Machine-learning estimates, not calculations

4H-SiC (P63mc), Sb_C-V_Si complex
functional: estimated HSE06
binding energy (positive if they attract) (Fermi level at mid-gap): 4.13 eV